Neural-network predictions for materials that may not exist (not simulated directly):

When Rb3BrN2F18 in Pmm2, orthorhombic is calculated with ML-r2SCAN, the hole mass is 23.5 m_e.
We ran ML-r2SCAN on RbFeF6 in R-3, rhombohedral and found that its static dielectric constant is 5.42.
When amorphous Si0.59Al0.33Ti0.08O1.835 is calculated with ML-r2SCAN (remark: a learned potential made the glass), the formation energy is -2.98 eV/atom.
When the ZrO2–Sn3Al interface is calculated with ML-r2SCAN (remark: a learned potential made the glass), the unrelaxed work of separation is 1.18 J/m².